ML-r²SCAN+rVV10 predicts that C4H6MnO6 [P21/c, monoclinic] has a shear modulus of 13.0 GPa.